A fitted model's guesses for possibly hypothetical materials (not first-principles results).

Q: What does an ML model of a calculation of effective masses (r2SCAN on HSE06's structure, without spin-orbit coupling) give for Ba2SrGa24O40 (I4/m)?
A: The mean hole mass is 4.9 mₑ.

Task: estimate the ML-r2SCAN result for SrLuGaSiO6 (P21/c).
Answer: hole mass 7.1 m_e

Q: What does ML-r2SCAN+rVV10 give for K2Cd3Si2TeS7 (P222)?
A: The hole mass is 1.58 m_e.

Q: What does ML-HSE06 give for Ba2CdRhO6 (P21/c)?
A: The hole mass is 3.09 m_e.

Q: What does ML-r2SCAN+rVV10 give for Ba4AcAsS4 (I4/m)?
A: The hole mass is 0.84 m_e.

Task: estimate the ML-r2SCAN+U result for Tm2Mg6Fe21O36 (P1).
Answer: hole mass 17.0 m_e

Q: What does ML-r2SCAN+U give for CsCoCrF6 (C2/m)?
A: The hole mass is 21.9 m_e.

Task: estimate the ML-r2SCAN+rVV10 result for Li2TmInAs2 (C2).
Answer: hole mass 0.313 m_e

Task: estimate the ML-r2SCAN result for Fr2Pd3USe6 (Fmmm).
Answer: hole mass 4.5 m_e

Q: What does ML-r2SCAN+rVV10 give for Ca3Mg3Sb2Br6 (Cm)?
A: The hole mass is 0.75 m_e.

Q: What does ML-r2SCAN give for K2RhSe3O12 (R-3m)?
A: The hole mass is 4.4 m_e.

Q: What does ML-r2SCAN give for lead titanate (PbTiO3) (Cc)?
A: The hole mass is 1.36 m_e.

Task: estimate the ML-r2SCAN+rVV10, averaged at 300 K result for Sr2BaTi3O9 (P4/mmm).
Answer: mean hole mass 1.92 mₑ

Task: estimate the ML-r2SCAN+rVV10 result for C2H5AgN3O3PSe2 (P-1).
Answer: hole mass 3.4 m_e

Task: estimate the ML-r2SCAN+rVV10 result for ZrPbSe2S2Cl10 (C2/m).
Answer: hole mass 4.2 m_e

Task: estimate the ML-r2SCAN+U result for TlY2Cu3O6 (C2/m).
Answer: hole mass 3.3 m_e

Q: What does ML-r2SCAN give for KHfAsO5 (C2/c)?
A: The hole mass is 2.85 m_e.

Q: What does ML-HSE06 with spin-orbit coupling where it matters, averaged at 300 K, over all directions give for Ga2HfBr4Cl2 (C2/m) (carriers: holes)?
A: The mean hole mass in HSE06 is 1.03 mₑ.

Task: estimate the ML-r2SCAN result for SrSi2O5 (Pnma).
Answer: hole mass 5.7 m_e

Task: estimate the ML-r2SCAN+rVV10 result for Cs3Bi3HfO8 (R-3m).
Answer: hole mass 1.81 m_e

Task: estimate the ML-r2SCAN result for PbMg2F6 (P-31m).
Answer: hole mass 1.33 m_e

Task: estimate the ML-r2SCAN result for Ca2Ge2O6(O2) (P-1).
Answer: hole mass 5.5 m_e

Task: estimate the ML-r2SCAN+rVV10 result for Cs2SrCd2S4 (C2/m).
Answer: hole mass 1.50 m_e

Q: What does ML-r2SCAN+U give for Mn2TiTcO6 (P63mc)?
A: The hole mass is 5.8 m_e.

Q: What does ML-r2SCAN+rVV10 give for K2HfBr2Cl2F2 (P21)?
A: The hole mass is 3.3 m_e.

Task: estimate the ML-r2SCAN+U result for PbOF3 (P212121).
Answer: hole mass 6.0 m_e

Task: estimate the ML-r2SCAN result for ZnIn3Sn2O6F3 (I-4).
Answer: hole mass 2.47 m_e

Task: estimate the ML-r2SCAN result for CrAcSe3 (Pnma).
Answer: hole mass 0.49 m_e

Task: estimate the ML-r2SCAN+U+rVV10 result for TlMgSnCl6 (C2).
Answer: hole mass 2.87 m_e

Q: What does ML-r2SCAN give for KAl11O16F2 (R-3m)?
A: The hole mass is 4.6 m_e.

Q: What does ML-r2SCAN+rVV10 give for Al4SiGeTe4 (P-1)?
A: The hole mass is 0.65 m_e.

Q: What does ML-r2SCAN+U give for SrAg3Sn2F16 (Fm-3m)?
A: The hole mass is 3.4 m_e.